At the ML-r²SCAN+rVV10 level, ZnIn2Te2S2 (#1) shows an electron effective mass of 0.19 m_e.

According to ML-r²SCAN+rVV10 with HSE06 band edges, cubic KH (100) covered by rhombohedral SrSn2As2 (0001) (remark: this method failed a lab check) has an electron barrier of 3.1 eV.

According to ML-r2SCAN, a-(Ga2O3)0.923(MgO)0.077 (remark: a learned potential made the glass) has a static dielectric constant of 11.

According to ML-r²SCAN+rVV10, a-Se72S28 (at.%) (remark: a learned potential made the glass) has a formation energy of 0.1 eV/atom.

At the ML-r²SCAN with HSE06 band edges level, TaB2 on InAlP2(110) (remark: this method failed a lab check) shows an electron barrier of 0.9 eV.

According to ML-r2SCAN, NiB on 4H-SiC(000-1) has an interface energy of 1.4 J/m².

At the ML model of a learned potential level, a-Si0.52Mg0.4Ti0.08O1.393N0.138 shows a density of 2.7 g/cm³.

According to ML-r2SCAN, Rh2AuGa2 (P4/mbm) has a predicted band gap of 0.0 eV.

At the ML-r²SCAN+rVV10 level, Y2Ge4O11 (#2) shows a static dielectric constant of 11.

According to ML-r²SCAN+rVV10, NaOsCl3F3 (#14) has an electron effective mass of 25 m_e.

At the ML-r²SCAN+rVV10 level, a-Ge19Te52S29 (at.%) (remark: a learned potential made the glass) shows a formation energy of -0.1 eV/atom.

At the ML-r2SCAN level, HfPd6Bi (P4/mmm) shows a bulk modulus of 163 GPa.